Estimated by a model fitted to DFT

When Te(10-10) (P3121) with a MgO(100) (Fm-3m) overlayer is calculated with ML-predicted r²SCAN+rVV10, the work of separation is 0.37 J/m^2.
We ran ML-predicted r²SCAN+rVV10 on Ga2Te5(121) (I4/m) with a LaMg(110) (Pm-3m) overlayer (remark: this method failed a lab check: work of separation) and found that its work of separation is 2.05 J/m^2.
When Pmmn RuB2(100) on R-3m RbTbSe2(0001) is calculated with ML-predicted r²SCAN+rVV10 (remark: this method failed a lab check: work of separation), the work of separation is 0.51 J/m^2.
We ran ML-predicted r²SCAN+rVV10 on Pnma Ru4Si3(001) on Pnma BaH2(100) (remark: this method failed a lab check: work of separation) and found that its work of separation is 1.91 J/m^2.
We ran ML-predicted r²SCAN+rVV10 on FePd(101) (P4/mmm) with an AlTi4N3(0001) (P63/mmc) overlayer and found that its work of separation is 4.55 J/m^2.
When CoAl(110) on TaSi2(11−21) (C40 structure) is calculated with ML-predicted r²SCAN+rVV10 (remark: this method has passed no lab check, and failed one on pairs that react), the work of separation is 3.58 J/m^2.
When ZnCl2(010) (Pna21) with a NaI(110) (Fm-3m) overlayer is calculated with ML-predicted r²SCAN+rVV10, the work of separation is 0.46 J/m^2.
When P6/mmm ThNi2(10-11) on Pnma PdSi(101) is calculated with ML-predicted r²SCAN+rVV10, the work of separation is 2.81 J/m^2.
We ran ML-predicted r²SCAN+rVV10 on Bi2Al4O9(001) (Pbam) with a PaIr3(100) (Pm-3m) overlayer (remark: this method failed a lab check: work of separation) and found that its work of separation is 1.93 J/m^2.
We ran ML-predicted r²SCAN+rVV10 on Zr(10-10) (P63/mmc) with a Ru(10-11) (P63/mmc) overlayer and found that its work of separation is 5.22 J/m^2.
We ran ML-predicted r²SCAN+rVV10 on LiI(100) (Fm-3m) with a LaSb(100) (Fm-3m) overlayer (remark: this method failed a lab check: work of separation) and found that its work of separation is 0.31 J/m^2.
When R-3m Bi(01-12) on Im-3m Nb(100) is calculated with ML-predicted r²SCAN+rVV10, the work of separation is 2.97 J/m^2.
We ran ML-predicted r²SCAN+rVV10 on F-43m GaAs(111)B on P-3m1 SrMg2As2(0001) and found that its work of separation is 1.27 J/m^2.
When Fm-3m Pb(100) on I4/m Ti5Se4(110) is calculated with ML-predicted r²SCAN+rVV10, the work of separation is 0.71 J/m^2.
We ran ML-predicted r²SCAN+rVV10 on Ba4Ta2O9(0001) (P63/m) with a SiC(111)A (F-43m) overlayer and found that its work of separation is 0.76 J/m^2.
We ran ML-predicted r²SCAN+rVV10 on TiSi2(021) (Cmcm) with a ScB2(10-11) (P6/mmm) overlayer and found that its work of separation is 2.8 J/m^2.
We ran ML-predicted r²SCAN+rVV10 on the Ta(110)/Si-terminated Ti3SiC2(0001) interface (remark: this method has passed no lab check, and failed one on pairs that react) and found that its work of separation is 4.98 J/m^2.
We ran ML-predicted r²SCAN+rVV10 on Pm-3m PbTiO3(110) on Pnma Sb2Se3(100) and found that its work of separation is 0.52 J/m^2.
When Cu(100) (Fm-3m) with a NbSb2(20-1) (C2/m) overlayer is calculated with ML-predicted r²SCAN+rVV10, the work of separation is 2.12 J/m^2.
When As2Te3(001) (C2/m) with a Zn(0001) (P63/mmc) overlayer is calculated with ML-predicted r²SCAN+rVV10 (remark: this method failed a lab check: work of separation), the work of separation is 0.54 J/m^2.
We ran ML-predicted r²SCAN+rVV10 on PbSe(110) (Fm-3m) with a BaNb7O9(001) (P4/mmm) overlayer (remark: this method failed a lab check: work of separation) and found that its work of separation is 0.82 J/m^2.
We ran ML-predicted r²SCAN+rVV10 on Pd2Si(10-10) (P-62m) with a RuB2(001) (Pmmn) overlayer and found that its work of separation is 4.04 J/m^2.
We ran ML-predicted r²SCAN+rVV10 on PrMg2(111) (Fd-3m) with a Fe(111) (Im-3m) overlayer and found that its work of separation is 3.08 J/m^2.
When MgS(100) (Fm-3m) with a Ca3BN3(110) (P4/mmm) overlayer is calculated with ML-predicted r²SCAN+rVV10, the work of separation is 0.76 J/m^2.